Estimated by a model fitted to DFT

{"compound": "monoclinic HfO2", "system": "In on Hf's site next to Nb on Hf's site", "method": "ML-estimated HSE06", "remark": "shallow levels aren't counted", "thermodynamic charge transition level (-1/-2) from the valence band [eV]": 4.74}